Estimated by a model fitted to DFT

At the ML-estimated r2SCAN+rVV10 level, a Ga(100) [Cmce]/Ti(10-10) [P63/mmc] stack shows a work of separation of 3.2 J/m^2.
According to ML-estimated r2SCAN+rVV10, a Sm2O2S(0001) [P-3m1]/InGaO3(0001) [P63/mmc] stack has a work of separation of 1.5 J/m^2.
According to ML-estimated r2SCAN+rVV10, a ScPdSb(110) [F-43m]/CdSe(110) [F-43m] stack has a work of separation of 1.6 J/m^2.
According to ML-estimated r2SCAN+rVV10, a Ga(100) [Cmce]/Zr2InN(0001) [P63/mmc] stack has a work of separation of 3.6 J/m^2.
At the ML-estimated r2SCAN+rVV10 level, a Nb2O5(001) [C2/c]/ZnV2O6(10-1) [C2/m] stack shows a work of separation of 0.9 J/m^2.
At the ML-estimated r2SCAN+rVV10 level, a ZrRu(100) [Pm-3m]/AuSn(10-11) [P63/mmc] stack shows a work of separation of 3.2 J/m^2.
According to ML-estimated r2SCAN+rVV10, Os(0001) on SrSnO3(001) (orthorhombic perovskite structure) (remark: this method failed a lab check: a work of adhesion's change between two substrates) has a work of separation of 2.1 J/m^2.
At the ML-estimated r2SCAN+rVV10 level, a Ni3C(10-14) [R-3c]/BaAgP(10-10) [P63/mmc] stack (remark: this method failed a lab check: work of separation) shows a work of separation of 1.9 J/m^2.
At the ML-estimated r2SCAN+rVV10 level, a MoSe2(0001) [P63/mmc]/MgTe(10-10) [P63mc] stack shows a work of separation of 0.3 J/m^2.
At the ML-estimated r2SCAN+rVV10 level, a Ni3Si(100) [Pm-3m]/RbCaF3(110) [Pm-3m] stack (remark: this method failed a lab check: work of separation) shows a work of separation of 0.8 J/m^2.
At the ML-estimated r2SCAN+rVV10 level, a NiMnSb(100) [F-43m]/NdCd(110) [Pm-3m] stack shows a work of separation of 2.6 J/m^2.
According to ML-estimated r2SCAN+rVV10, a MoP2(010) [Cmc21]/MgSe(100) [Fm-3m] stack (remark: this method failed a lab check: work of separation) has a work of separation of 0.3 J/m^2.